# Approximate values from a learned model for known or invented materials (not first-principles results)

We ran ML-HSE06 + spin-orbit coupling on the GaSb₀.₁₂₅As₀.₈₇₅/Ga₀.₃₁₂₅Al₀.₆₈₇₅P heterojunction grown on GaAs(110) (remark: this method failed a lab check) and found that its barrier height for electrons going from GaAs₀.₈₇₅Sb₀.₁₂₅ to Al₀.₆₈₇₅Ga₀.₃₁₂₅P is -0.03 eV.
We ran ML-HSE06 + spin-orbit coupling on the Ga₀.₄₃₇₅In₀.₅₆₂₅As/Al₀.₉₃₇₅In₀.₀₆₂₅As heterojunction grown on InP(001) (remark: this method failed a lab check) and found that its barrier height for electrons going from In₀.₅₆₂₅Ga₀.₄₃₇₅As to In₀.₀₆₂₅Al₀.₉₃₇₅As is 0.69 eV.
We ran ML-HSE06 + spin-orbit coupling on InP0.8125Sb0.1875/In0.875Ga0.125As on In0.375Al0.625As(001) (remark: this method failed a lab check) and found that its barrier height for electrons going from InP₀.₈₁₂₅Sb₀.₁₈₇₅ to In₀.₈₇₅Ga₀.₁₂₅As is -0.37 eV.
When the MgTe₀.₉₃₇₅Se₀.₀₆₂₅/Zn₀.₅Hg₀.₅Te heterojunction grown on InSb(110) is calculated with ML-HSE06 + spin-orbit coupling (remark: this method failed a lab check), the barrier height for electrons going from MgSe₀.₀₆₂₅Te₀.₉₃₇₅ to Hg₀.₅Zn₀.₅Te is -1.34 eV.